Estimates, from a fitted model

For each compound: ML-estimated compression modulus [GPa]; ML-estimated atomic volume [Å³ per atom]; ML-estimated Young's modulus [gigapascals]
BaTi2Al9 = 75 18.89 140
Zn3Al2(GeO4)3 = 172 10.08 210
CoScIn = 96 17.90 130
Rb6Ag3Ge4Br17 = 18.9 32.8 23
CsAs3 = 12.2 36.0 17
Nd2As3H5O10 = 49.9 12.32 63
Ge3RuYb = 104 18.37 110
cubic Cu2Mn (Fd-3m) = 103 12.99 120
RbNa3(RhO3)2 = 65 13.38 79
Al2Si0.935O4.408F1.84H0.16 = 163 9.42 270
Ti3BrCN0.8Sb0.2 = 138 13.76 200
hexagonal SrTi(SiO3)3 (P-6c2) = 118 12.69 160
Al2Se3O12 = 47.8 12.79 90
TiCoSnRu = 194 14.52 220
LaAlAsO0.95F0.05 = 79 19.72 100
HGa(TiO3)2 = 140 10.34 190
Cd2.1Mg0.9Sb0.995Bi0.995Te0.01 = 42.6 28.0 39
Ca3Ga2Si6O18 = 126 11.63 160
Sn0.75Al0.25 = 54 24.6 50
TiCr4K8 = 9.5 42.7 10
Be4Ge2H2O9 = 78 9.44 150
DyBiO3 = 86 15.21 110
SrCdO2 = 108 14.75 140
cubic Tl0.9Cd1.1Mn2O7 (Fd-3m) = 181 11.31 160
LiTb = 28.0 26.8 32
Ce7Y3Co3Pd4 = 55 24.0 48
Nb0.5Hf0.5N0.7O1.3 = 231 11.38 260
SnH = 21.6 20.6 37
GdP12Ir4 = 182 15.78 240
Ta0.4W0.6B = 332 10.56 545
Cu(BrO3)2 = 23.2 14.68 39
I41/amd Mn2CoO4 = 171 10.65 150